Learned estimates of DFT results for materials that may not exist (not simulated directly)

ML-r2SCAN+rVV10 run on amorphous lanthanum silicon oxynitride (Si/(La+Si) = 0.28, N/(N+O) = 0.72) (remark: a learned potential made the glass) finished: Young's modulus = 86 GPa
ML-HSE06 hybrid DFT run on Ag2CrClF11 (#15) finished: estimated band gap = 1.4 eV
ML-r2SCAN+rVV10 run on In₂₀S₆₃Te₁₇ glass (remark: a learned potential made the glass) finished: density = 4.1 g/cm³
ML-G0W0 with spin-orbit coupling run on GaTe2I2 (#2) finished: estimated band gap = 1.7 eV
ML-r2SCAN meta-GGA run on ScBe6Fe3Si9Bi4 (#166) finished: phonon-limited resistivity at 300 K = 49 μΩ cm
ML-r2SCAN meta-GGA run on CaCo2Ga2 (#129) finished: estimated band gap = 0.0 eV
ML-r2SCAN meta-GGA run on TmLuRh(011) surface (#62) finished: work function = 3.1 eV
ML-r2SCAN+rVV10 with HSE06 band edges run on Mg (0001) contact to ML GeS (remark: this method failed a lab check) finished: electron barrier = 0.7 eV